{"formula": "EuCdBr4", "sg": "P2/m", "xc": "ML-r2SCAN+rVV10 shifted to the HSE06 gap", "birefringence at long wavelengths": 0.065}
{"formula": "SnBaGeO5", "sg": "C2/c", "xc": "ML-r2SCAN shifted to the HSE06 gap", "birefringence at long wavelengths": 0.038}
{"formula": "RhKCsF6", "sg": "P3m1", "xc": "ML-r2SCAN shifted to the HSE06 gap", "birefringence at long wavelengths": 0.029}
{"formula": "CoPtO3", "sg": "P-1", "xc": "ML-r2SCAN+U shifted to the HSE06 gap", "birefringence at long wavelengths": 0.177}
{"formula": "AlGdBaTe4", "sg": "P21/m", "xc": "ML-r2SCAN+rVV10 shifted to the HSE06 gap", "birefringence at long wavelengths": 0.092}
{"formula": "ZrHf7O16", "sg": "I-4m2", "xc": "ML-r2SCAN shifted to the HSE06 gap", "birefringence at long wavelengths": 0.073}
{"formula": "AgMoH7WN5F", "sg": "P21/m", "xc": "ML-r2SCAN+rVV10 shifted to the HSE06 gap", "birefringence at long wavelengths": 0.174}
{"formula": "K2MnBr5", "sg": "Cm", "xc": "ML-r2SCAN+U+rVV10 shifted to the HSE06 gap", "birefringence at long wavelengths": 0.45}
{"formula": "C10H7NO2", "sg": "P-1", "xc": "ML-r2SCAN+rVV10 shifted to the HSE06 gap", "birefringence at long wavelengths": 0.58}
{"formula": "C10Mg5ClO3", "sg": "P-1", "xc": "ML-r2SCAN+rVV10 shifted to the HSE06 gap", "birefringence at long wavelengths": 0.67}
{"formula": "BaPtV2O8", "sg": "P-3", "xc": "ML-r2SCAN shifted to the HSE06 gap", "birefringence at long wavelengths": 0.048}
{"formula": "C13H9BrN2O6", "sg": "P-1", "xc": "ML-r2SCAN+rVV10 shifted to the HSE06 gap", "birefringence at long wavelengths": 0.44}
{"formula": "C8H20Cl4N2Pb", "sg": "P21/c", "xc": "ML-r2SCAN+rVV10 shifted to the HSE06 gap", "birefringence at long wavelengths": 0.031}
{"formula": "AuSn3Cu2La3Se9", "sg": "Cmcm", "xc": "ML-r2SCAN shifted to the HSE06 gap", "birefringence at long wavelengths": 0.195}
{"formula": "C16H12Sn2S2", "sg": "C2/m", "xc": "ML-r2SCAN+rVV10 shifted to the HSE06 gap", "birefringence at long wavelengths": 0.30}
{"formula": "zinc hexafluorozirconate", "sg": "Cmme", "xc": "ML-r2SCAN shifted to the HSE06 gap", "birefringence at long wavelengths": 0.0210}
{"formula": "Mn8PbSi15O40", "sg": "P-1", "xc": "ML-r2SCAN+U shifted to the HSE06 gap", "birefringence at long wavelengths": 0.0177}
{"formula": "NiV3Mn4O12", "sg": "P31c", "xc": "ML-r2SCAN+U shifted to the HSE06 gap", "birefringence at long wavelengths": 0.131}
{"formula": "Ti3Sb6Te10S5", "sg": "P1", "xc": "ML-r2SCAN+rVV10 shifted to the HSE06 gap", "birefringence at long wavelengths": 0.92}
{"formula": "ZrThMg2N4", "sg": "P2/m", "xc": "ML-r2SCAN shifted to the HSE06 gap", "birefringence at long wavelengths": 0.215}
{"formula": "Cu8InGa7O16", "sg": "C2/m", "xc": "ML-r2SCAN shifted to the HSE06 gap", "birefringence at long wavelengths": 0.162}
{"formula": "CuCd5O6", "sg": "C2/m", "xc": "ML-r2SCAN shifted to the HSE06 gap", "birefringence at long wavelengths": 0.040}
{"formula": "Bi2TeSe2", "sg": "R3m", "xc": "ML-r2SCAN shifted to the HSE06 gap + spin-orbit coupling", "birefringence at long wavelengths": 0.44}
{"formula": "C12H14I2Tb2O8", "sg": "P-1", "xc": "ML-r2SCAN+rVV10 shifted to the HSE06 gap", "birefringence at long wavelengths": 0.178}